Machine-learning estimates for materials that may not exist.

When LuAgP4O12 (P2_1/c, No. 14) is calculated with ML-r2SCAN, the effective hole mass is 24.8 m₀.
When Sr2CdWO6 (I4/m) is calculated with ML-r2SCAN, the effective hole mass is 1.83 m₀.
When strontium yttrium fluoride (SrYF5) (C2/c, No. 15) is calculated with ML-r2SCAN, the effective hole mass is 6.6 m₀.
We ran ML-r²SCAN+rVV10 on Cs12Sr3Zn6Ga2S18 (C2/m) and found that its effective hole mass is 5.4 m₀.
When MnIn2Cl2F2 (C2/m, No. 12) is calculated with ML-r²SCAN+U+rVV10, the effective hole mass is 1.28 m₀.
When ordered Hf0.5Ti0.5O2 (P-1, No. 2) is calculated with ML-r²SCAN+rVV10, the effective hole mass is 2.86 m₀.
We ran ML-r²SCAN, averaged at 300 K, over all directions on ordered MgTe0.2S0.8 (R-3m, No. 166) and found that its average effective mass of holes is 0.76 m₀.
When C4H12F6Sb10Si (P-1) is calculated with ML-r²SCAN+rVV10, the effective hole mass is 1.28 m₀.
We ran ML-r²SCAN+rVV10 on BaPSe3 (P2_1/c, No. 14) and found that its effective hole mass is 1.82 m₀.
When holmium titanium gallium oxide (Ho3Ti2Ga3O13) (P4_2/m, No. 84) is calculated with ML-r2SCAN, the effective hole mass is 4.5 m₀.
When sodium manganese rhodium sulfide (Na2MnRh2S6) (C2/m, No. 12) is calculated with ML-r2SCAN, the effective hole mass is 2.24 m₀.
We ran ML-r²SCAN+U on tin tantalum oxide (SnTaO4) (P-1, No. 2) and found that its effective hole mass is 2.18 m₀.
We ran ML-r2SCAN on Sn2(PO4)2(SO4) (Cc, No. 9) and found that its effective hole mass is 7.0 m₀.
When TaH4Si2HO4 (P21/c) is calculated with ML-r²SCAN+rVV10, the effective hole mass is 2.86 m₀.
When barium manganese fluoride (Ba2MnF7) (C2/c, No. 15) is calculated with ML-r²SCAN+U+rVV10, the effective hole mass is 23.0 m₀.
When Al4Si3O12 (P2_12_12, No. 18) is calculated with ML-r2SCAN, the effective hole mass is 10.0 m₀.
We ran ML-r2SCAN on Li2EuBeAlF10 (P2/c, No. 13) and found that its effective hole mass is 31.5 m₀.
When K3Ca9Ti3OsO20 (P-4, No. 81) is calculated with ML-r2SCAN, the effective hole mass is 20.9 m₀.
We ran ML-r2SCAN on EuMoO4Cl (P-1, No. 2) and found that its effective hole mass is 3.6 m₀.
We ran ML-r²SCAN+rVV10, averaged at 300 K on CdGe2Se5 (Pmc2_1, No. 26) and found that its average effective mass of holes is 1.07 m₀.
We ran ML-r²SCAN+rVV10 on In4SiS4 (Cc, No. 9) and found that its effective hole mass is 0.71 m₀.
We ran ML-r²SCAN+rVV10 on francium potassium iodide (FrKI2) (C2/c, No. 15) and found that its effective hole mass is 3.5 m₀.
We ran ML-r2SCAN on Rb3BaCaBr2F5 (R3m, No. 160) and found that its effective hole mass is 5.9 m₀.
We ran ML-r²SCAN+rVV10 on C9H9N3O6RbTi2V (P-1, No. 2) and found that its effective hole mass is 7.6 m₀.
When sodium bismuth chloride (Na3BiCl6) (C2, No. 5) is calculated with ML-r²SCAN+rVV10, the effective hole mass is 4.6 m₀.
We ran ML-r²SCAN+U on CsCuInP6O18 (P-1, No. 2) and found that its effective hole mass is 21.4 m₀.
When ordered Mg0.5Zn0.5TiO3 (R3, No. 146) is calculated with ML-r²SCAN+rVV10, the effective hole mass is 3.17 m₀.
We ran ML-HSE06 with spin-orbit coupling where it matters, averaged at 300 K, over all directions on barium bismuth selenide (BaBi2Se4) (C2/m, No. 12) (carriers: holes) and found that its average effective mass of holes with the HSE06 hybrid functional is 0.87 m₀.
When K2(SeH)Cl (P21212) is calculated with ML-r²SCAN+rVV10, the effective hole mass is 3.5 m₀.
When thallium sodium fluoride (TlNa3F6) (P-1, No. 2) is calculated with ML-r²SCAN+rVV10, averaged at 300 K, the average effective mass of holes is 12.9 m₀.
When CsTlGa2Cl8 (R-3) is calculated with ML-r²SCAN+rVV10, the effective hole mass is 7.3 m₀.
We ran ML-r²SCAN+rVV10, without spin-orbit coupling, averaged at 300 K, over all directions on scandium lutetium oxide (ScLuO3) (R-3, No. 148) and found that its average effective mass of holes is 2.78 m₀.